Surrogate-model predictions

estimated r2SCAN meta-GGA gives migration of the Si interstitial in bulk 2H-MoS2 (P63/mmc, hexagonal) (net charge +4) a migration barrier of 1.54 eV. estimated r2SCAN meta-GGA predicts that migration of the Co interstitial in diamond-cubic C (Fd-3m, cubic) (triply positive) has a migration barrier of 1.92 eV. ML-HSE06 hybrid DFT gives migration of the P interstitial in diamond-cubic Ge (Fd-3m, cubic) (singly positive) a migration barrier of 0.5 eV. surrogate HSE06 hybrid DFT predicts that Ca on Sn's site next to interstitial H in rutile SnO2 (P42/mnm) has an Eb (neutral pair from neutral constituents, energy cost of separating the pair) of 3.09 eV. ML-predicted HSE06 hybrid DFT predicts that the W–Sn complex (W(Al)–Sn(Al)) in corundum (Al2O3) (remark: shallow levels aren't counted) has a (+3/+2) CTL above the VBM of 2.92 eV. ML-estimated HSE06 hybrid DFT gives the H–P complex (H(i)–P(Sn)) in alpha-SnO (P4/nmm, tetragonal) an Eb (Fermi energy at the conduction band edge, energy cost of separating the pair) of 1.2 eV. ML-HSE06 hybrid DFT gives the Ca–C complex (Ca(La)–C(O)) in rhombohedral AlLaO3 (remark: shallow levels aren't counted) a (+3/+1) CTL below the CBM of 2.65 eV. ML-estimated HSE06 hybrid DFT gives the Ni–Ag complex (Ni(i)–Ag(Si)) in Si-I (remark: shallow levels aren't counted) a (+1/0) CTL above the VBM of 0.2 eV. ML-HSE06 hybrid DFT gives C on O's site next to interstitial H in wurtzite ZnO (P63mc) an Eb (C(O)^{0} + H(i)^{+1} → (C(O)-H(i))^{+1}, energy cost of separating the pair) of 0.46 eV. ML-estimated HSE06 hybrid DFT gives Zn on Zr's site next to interstitial F in HfZrO4 (Pc) (an ordered alloy) an Eb (neutral pair from neutral constituents, energy cost of separating the pair) of 1.16 eV. ML-HSE06 hybrid DFT gives the Co–Cl complex (Co(i)–Cl(C)) in 4H-SiC (remark: shallow levels aren't counted) a (+4/+3) CTL above the VBM of 0.78 eV. surrogate r2SCAN meta-GGA predicts that diffusion of the Nb(Mo)-V(Mo) complex in bcc Mo (Im-3m, cubic) has a migration barrier of 1.49 eV. ML-estimated HSE06 hybrid DFT predicts that the N–N complex (N(O)–N(O)) in m-HfO2 has an Eb (N(O)^{0} + N(O)^{+2} → (N(O)-N(O))^{+2}, energy cost of separating the pair) of 3.17 eV. ML-predicted HSE06 hybrid DFT predicts that the Na–K complex (Na(i)–K(i)) in bixbyite In2O3 (Ia-3, cubic) has an Eb (neutral pair from neutral constituents, energy cost of separating the pair) of -0.22 eV. estimated HSE06 hybrid DFT predicts that the Mg–Ga complex (Mg(Si)–Ga(Si)) in zinc blende SiGe (an ordered alloy) has an Eb (Fermi energy at mid-gap, energy cost of separating the pair) of -0.43 eV. ML-predicted r2SCAN meta-GGA gives migration of the P interstitial in β-Ga2O3 (C2/m, monoclinic) (singly positive) a migration barrier of 0.97 eV. surrogate HSE06 hybrid DFT gives As on Ga's site next to Cd on Ga's site in wurtzite GaN (P63mc) an Eb (Fermi energy at the conduction band edge, energy cost of separating the pair) of 0.25 eV. ML-estimated HSE06 hybrid DFT predicts that the Sb–F complex (Sb(Si)–F(O)) in alpha-quartz SiO2 has an Eb (F(O)^{-1} + Sb(Si)^{-1} → (F(O)-Sb(Si))^{-2}, energy cost of separating the pair) of 0.93 eV. surrogate HSE06 hybrid DFT gives the Se–Fe complex (Se(i)–Fe(Zn)) in zinc blende ZnSe (F-43m, cubic) an Eb (Fermi energy at the valence band edge, energy cost of separating the pair) of 0.25 eV. ML-HSE06 hybrid DFT gives Ga on Si's site next to Zn on Si's site in Si2N2O (Cmc21) an Eb (Ga(Si)^{0} + Zn(Si)^{0} → (Ga(Si)-Zn(Si))^{0}, energy cost of separating the pair) of 0.62 eV. ML-estimated r2SCAN meta-GGA predicts that Zn migration by the vacancy mechanism in ZrO2 (P42/nmc) (tetragonal, on Zr's site, paired with a vacancy of Zr, charge -6) has a migration barrier of 2.56 eV. ML-estimated HSE06 hybrid DFT gives the Be–Be complex (Be(Si)–Be(Si)) in tetragonal HfSiO4 (I41/amd, tetragonal) (remark: shallow levels aren't counted) a (0/-1) CTL below the CBM of 5.48 eV. estimated r2SCAN meta-GGA predicts that Cr migration by the interstitial mechanism in GeO2 (P42/mnm) (rutile, charge +2) has a migration barrier of 1.03 eV. ML-predicted HSE06 hybrid DFT gives the Na–Al complex (Na(i)–Al(Mg)) in B1 MgO an Eb (Al(Mg)^{+1} + Na(i)^{+1} + 2 e⁻ → (Al(Mg)-Na(i))^{0}, energy cost of separating the pair) of 0.06 eV.